Estimated by a model fitted to DFT

We ran ML-estimated r²SCAN+rVV10 on Fm-3m Cu(100) on Pnma Ir3Si4(100) and found that its work of separation is 3.09 J/m². When R3m GeTe(11-20) on R-3m CuGaO2(01-12) is calculated with ML-estimated r²SCAN+rVV10, the work of separation is 0.65 J/m². We ran ML-estimated r²SCAN+rVV10 on the YGe(010) (Cmcm)/MoGe2(001) (Pnma) interface and found that its work of separation is 2.78 J/m². When the NbRu(110) (P4/mmm)/Sc3InN(100) (Pm-3m) interface is calculated with ML-estimated r²SCAN+rVV10, the work of separation is 3.9 J/m². When the W2B(211) (I4/mcm)/BiOI(001) (P4/nmm) interface is calculated with ML-estimated r²SCAN+rVV10 (remark: this method failed a lab check: work of separation), the work of separation is 0.74 J/m². When the PdCoO2(0001) (R-3m)/Mo3Si(100) (Pm-3n) interface is calculated with ML-estimated r²SCAN+rVV10, the work of separation is 5.36 J/m². When the CoSn(20-21) (P6/mmm)/In(001) (I4/mmm) interface is calculated with ML-estimated r²SCAN+rVV10, the work of separation is 1.76 J/m². When the Co2Al9(101) (P21/c)/Ag2F(01-11) (P-3m1) interface is calculated with ML-estimated r²SCAN+rVV10, the work of separation is 2.25 J/m². We ran ML-estimated r²SCAN+rVV10 on Im-3m Nb(110) on F-43m LiZnP(110) (remark: this method failed a lab check: work of separation) and found that its work of separation is 2.46 J/m². We ran ML-estimated r²SCAN+rVV10 on Ca(111) bonded to SiO2(110) (rutile type) (remark: this method failed a lab check: a work of adhesion's change between two substrates) and found that its work of separation is 1.64 J/m². We ran ML-estimated r²SCAN+rVV10 on Pb(111) bonded to delafossite-structured PdCoO2(01−12) (remark: this method has passed no lab check, and failed one on pairs that react) and found that its work of separation is 1.24 J/m². We ran ML-estimated r²SCAN+rVV10 on the AuI(001) (P42/ncm)/Bi2MgO6(100) (P42/mnm) interface and found that its work of separation is 0.31 J/m². We ran ML-estimated r²SCAN+rVV10 on the PtSn2(111) (Fm-3m)/RbLaSe2(0001) (R-3m) interface (remark: this method failed a lab check: work of separation) and found that its work of separation is 0.33 J/m². We ran ML-estimated r²SCAN+rVV10 on the PrSF(001) (P4/nmm)/Cu3TaS4(100) (P-43m) interface and found that its work of separation is 0.85 J/m². When the CaAg(010) (Cmcm)/RbTbSe2(11-20) (R-3m) interface is calculated with ML-estimated r²SCAN+rVV10 (remark: this method failed a lab check: work of separation), the work of separation is 0.89 J/m². When the CaMoO4(112) (I41/a)/CaF2(111) (Fm-3m) interface is calculated with ML-estimated r²SCAN+rVV10, the work of separation is 0.83 J/m². We ran ML-estimated r²SCAN+rVV10 on the ZnGeP2(101) (I-42d)/MgB7(001) (Imma) interface and found that its work of separation is 1.96 J/m². We ran ML-estimated r²SCAN+rVV10 on Pm-3m HfIr3(111) on F-43m AlAs(110) (remark: this method failed a lab check: work of separation) and found that its work of separation is 2.92 J/m². We ran ML-estimated r²SCAN+rVV10 on Pnma TiB(001) on R-3m CsICl2(11-20) (remark: this method failed a lab check: work of separation) and found that its work of separation is 2.03 J/m². We ran ML-estimated r²SCAN+rVV10 on the LaZn(110) (Pm-3m)/Sc4C3(110) (I-43d) interface (remark: this method failed a lab check: work of separation) and found that its work of separation is 2.2 J/m². We ran ML-estimated r²SCAN+rVV10 on the NbB2(0001) (P6/mmm)/MoO2(100) (P42/mnm) interface and found that its work of separation is 3.86 J/m². When the In(110) (I4/mmm)/LiO(10-12) (P63/mmc) interface is calculated with ML-estimated r²SCAN+rVV10 (remark: this method failed a lab check: work of separation), the work of separation is 1.03 J/m². We ran ML-estimated r²SCAN+rVV10 on the Nb(100) (Im-3m)/CuAu3(110) (Pm-3m) interface and found that its work of separation is 4.2 J/m². When the ZrAl3(001) (I4/mmm)/AgAlSe2(101) (I-42d) interface is calculated with ML-estimated r²SCAN+rVV10 (remark: this method failed a lab check: work of separation), the work of separation is 1.42 J/m². We ran ML-estimated r²SCAN+rVV10 on the ZrGe(001) (Pnma)/CoPt(001) (P4/mmm) interface and found that its work of separation is 3.77 J/m². We ran ML-estimated r²SCAN+rVV10 on the VTc(110) (Pm-3m)/ScAlN2(010) (Pmc21) [wurtzite (10-10)] interface (remark: this method failed a lab check: work of separation) and found that its work of separation is 2.69 J/m². When the YPt2(111) (Fd-3m)/Er(0001) (P63/mmc) interface is calculated with ML-estimated r²SCAN+rVV10, the work of separation is 3.84 J/m². When the W(110) (Im-3m)/SrNbO3(101) (Pnma) interface is calculated with ML-estimated r²SCAN+rVV10, the work of separation is 2.75 J/m². When the BaZrO3(110) (Pm-3m)/BaTiO3(11-20) (R3m) interface is calculated with ML-estimated r²SCAN+rVV10, the work of separation is 3 J/m². When Fm-3m AgBr(100) on P42/mnm MgSb2O6(100) is calculated with ML-estimated r²SCAN+rVV10, the work of separation is 0.5 J/m². When the UO3(100) (Pm-3m)/Ba2ZnO3(001) (C2/c) interface is calculated with ML-estimated r²SCAN+rVV10, the work of separation is 1.66 J/m². We ran ML-estimated r²SCAN+rVV10 on the AlP(110) (F-43m)/Cu2ZnGeS4(110) (I-42m) interface and found that its work of separation is 1.01 J/m².